Task: estimate the ML-r2SCAN+rVV10 result for LiCuIn2Te4 in P2221, orthorhombic.
Answer: shear modulus 16 GPa

Task: estimate the ML-r2SCAN+U result for Mg2V5Cr2CoO15 in R-3m, rhombohedral.
Answer: shear modulus 74 GPa

Task: estimate the ML-r2SCAN result for Cu2AuSn2 in R-3m, rhombohedral.
Answer: shear modulus 28 GPa

Task: estimate the ML-r2SCAN result for BaCaZr3Sc4As2O19 in P-1.
Answer: shear modulus 74 GPa

Task: estimate the ML-r2SCAN+rVV10 result for Ca2Cd2P2Se in R-3m, rhombohedral.
Answer: shear modulus 38 GPa

Q: What does ML-r2SCAN+rVV10 give for ordered SnTe0.25S0.75 in R-3c, rhombohedral?
A: The shear modulus is 23 GPa.

Q: What does ML-r2SCAN give for Cu2MoO3 in Pm?
A: The shear modulus is 38 GPa.

Task: estimate the ML-r2SCAN+rVV10 result for CaLu2Sb2O7 in R32, rhombohedral.
Answer: shear modulus 23 GPa

Task: estimate the ML-r2SCAN result for In8Tc(PF6)7F6 in P1, triclinic.
Answer: shear modulus 4.1 GPa

Q: What does ML-r2SCAN give for Ti2Mn2In2CuAl in P-4m2?
A: The shear modulus is 52 GPa.

Q: What does ML-r2SCAN+rVV10 give for Zn9In5Pt6 in C2/c, monoclinic?
A: The shear modulus is 37 GPa.

Task: estimate the ML-r2SCAN result for Er6Ti3Mn3Zn23W3 in Cmcm, orthorhombic.
Answer: shear modulus 57 GPa